Read every value below as a machine-learned estimate of what the stated method would give, not as a calculation or measurement. Some random noise has been added.

We consider copper(111) bonded to Co2Si-structured dinickel silicide (210) with 6.4 atoms/nm² of F in between (remark: not checked against measurements), for which the surrogate r²SCAN impurity-modified work of separation is about 1.0 J/m2.
Surrogate HSE | the complex formed by a substitutional Ca impurity at the In site and a substitutional H impurity at the O site (CaIn–HO) in bixbyite In2O3 (Ia-3) | Eb for neutral pair from neutral constituents (isolated defects minus complex) | about 1.47 eV
Note that the surrogate HSE association energy for neutral pair from neutral constituents (positive if bound) for Be on Si's site next to Ta on Ge's site in zinc-blende SiGe (F-43m, an ordered alloy) is 1.4 eV.
Estimated relaxed separation work (lower of the values for leaving the impurity on the film or on the substrate) for the nickel monoaluminide (110)/rutile-structured magnesium fluoride (110) boundary decorated with 11.4 O atoms per square nanometre (remark: this method failed a lab check: a work of adhesion's change between two substrates) (surrogate r2SCAN+rVV10): 0.5 J/m2.
The surrogate HSE value of the binding energy of the complex for neutral defects (positive = bound) for C_{i}–Mn_{i} in α-germanium is 2.5 eV.
We consider the defect in diamond cubic Si (Fd-3m) made by adding a single vanadium interstitial to a cluster of one S substituted next to a vacancy (remark: all defects neutral), for which the surrogate HSE stepwise interstitial binding energy is 2.3 eV.
We consider rhodium(111) on monazite-structured lanthanum phosphate (010) with N impurities at 3.5e14 cm⁻² trapped beneath the film (remark: not checked against measurements), for which the surrogate r²SCAN relaxed adhesion energy (work per area to split the interface, minimized over which surface keeps the impurity) is about 0.3 J/m2.
The table lists the surrogate HSE binding energy (positive if they attract) (between neutral defects) for Cl on Si's site next to interstitial H in diamond cubic Si (Fd-3m) as 2.1 eV.
In the surrogate HSE description of the Sc interstitial added to a vacant site bordered by two Mg in substitutional positions in diamond cubic Si, the interstitial binding energy (relative to the existing neutral cluster and a distant neutral interstitial, positive if bound) is 2.82 eV.
Entry for an extra N atom between lattice sites located at the germanium(110)/ditungsten boride boundary (remark: an idealized interface): surrogate r²SCAN dopant segregation energy (positive if the dopant prefers the semiconductor interior to every interface site) = -1.89 eV.
[surrogate HSE] The pairing energy for neutral defects (> 0 is attractive) for the complex formed by a Fe interstitial and vanadium on the Al site in aluminum nitride is 0.9 eV.
For the best-site segregation energy for Sn on a host lattice site at an interface site in the a-TiO2/germanium(100) stack (remark: an idealized interface; a learned potential made the glass), the surrogate r²SCAN value is -0.4 eV.
Density functional theory with surrogate HSE puts the pairing energy for neutral defects (positive if bound) for Na on Ge's site next to Y on Ge's site in diamond-cubic Ge (Fd-3m) at about 2.8 eV.
In surrogate r²SCAN, the energy of segregation (dopant at the optimal interface site minus dopant in the semiconductor) associated with Ta at an interstitial site at the interface of BeAu on silicon(111) (remark: an idealized interface) is -2.2 eV.
The binding energy (positive if they attract) (between neutral defects) obtained with surrogate HSE for the Se(As)–Ta(Ga) pair in CuAu-I ordered In0.5Ga0.5As (P-4m2, chemically ordered alloy) is 0.2 eV.
Note on substitutional Se at the interface of tungsten carbide (WC type) on silicon(100) (remark: an idealized interface): interfacial segregation energy (energy at the preferred interface site, taking the semiconductor interior as zero) with surrogate r²SCAN is -1.4 eV.
The surrogate r²SCAN result for the interface segregation energy (lowest-energy interface site minus semiconductor bulk site) of B substituting for Si located at the silicon(100)/ruthenium dioxide boundary (remark: an idealized interface) is -0.6 eV.
